Compound; Space group; Functional; Largest thin-film piezoelectric coefficient e31,f [C m⁻²]
KLi2Ge3 (potassium lithium germanide); Cm, No. 8; ML-r2SCAN+rVV10 and r2SCAN; 0.26
GaInBeSe2S2; P1, No. 1; ML-DFT (r2SCAN); 0.21
Gd4Bi2O9 (gadolinium bismuth oxide); P1, No. 1; ML-DFT (r2SCAN); 1.1
HgTa3BaBr11O; Imm2, No. 44; ML-r2SCAN+rVV10 and r2SCAN; 0.14
ZnN6; C2, No. 5; ML-DFT (r2SCAN); 0.34
Ru2WO6 (ruthenium tungsten oxide); P212121, No. 19; ML-r2SCAN and HSE06; 0.7
Ca5La6O14; Cmc21; ML-DFT (r2SCAN); 0.6
CuNaB6S11; Cm, No. 8; ML-DFT (r2SCAN); 0.4